Estimates, from a fitted model

# ML-estimated band gap [eV]
LaOCl0.95I0.05 | 5.50
InGe0.98Si0.02AsSe | 0.87
AlC2H6Se0.94S0.06Br3 | 3.50
RuP4Ga4 | 1.68
CdIn3SiAs2P3 | 1.51
Rb0.6Cs1.4LiLuCl6 | 7.41
Mn2C5Cl4O2 | 3.79
GeOs | 0.31
RbGaTe2Se6 | 1.62
Mg0.95Nb2Fe0.05O6 | 3.06
Sr2Se3Cd | 2.58
Cs3.95Rb0.05PbCl6 | 4.35
Sr2MgN2 [P-3m1] | 1.77
Sn3Ta2Se9 | 0.80
Na2SrHfO4 [R3c] | 5.41
V0.4As0.6Zn2BiO6 | 2.74
CaP2Si | 2.06
As1.9Sb0.1Se3 | 1.79
CsZnI0.48Br2.52 | 4.78
BaAg2SiSe4 | 1.79
CsV0.08P0.92PbO4 | 3.81
H2I3K0.4O9Rb0.6 | 4.08
BaHgGeS4 | 3.12
OSi1.92C0.08 | 1.69